compound, theory, remark, E [GPa]
Ge29Si35Te24Se12 glass, ML-r²SCAN+rVV10, a learned potential made the glass, 45.6
"Si89B11 glass (at.%, 1.956 g/cc)", ML-r²SCAN+rVV10, a learned potential made the glass, 93
non-crystalline Sn85As15, ML-r²SCAN+rVV10, a learned potential made the glass, 43.7
Si0.85Mg0.15O1.233N0.411 glass, ML-r²SCAN+rVV10, a learned potential made the glass, 111
(SiO2)0.693(P2O5)0.203(B2O3)0.105 glass, ML-r²SCAN+rVV10, a learned potential made the glass, 54
amorphous Zn55Si27Sn18 oxide, ML-r²SCAN+rVV10, a learned potential made the glass, 93
non-crystalline Zr79Si11B10, ML-r2SCAN meta-GGA, a learned potential made the glass; the modulus is about 15% above a fully relaxed glass's, 90
Al57Sb35Se8 glass, ML-r²SCAN+rVV10, a learned potential made the glass, 59
Al25Te39Se36 glass, ML-r²SCAN+rVV10, a learned potential made the glass, 23.1
non-crystalline W72Al15Ni13, ML-r2SCAN meta-GGA, a learned potential made the glass; the modulus is about 15% above a fully relaxed glass's, 205
La26Si74 glass, ML-r2SCAN meta-GGA, a learned potential made the glass; the modulus is about 15% above a fully relaxed glass's, 71
"Si46H54 glass (at.%, 2.457 g/cc)", ML-r²SCAN+rVV10, a learned potential made the glass, 119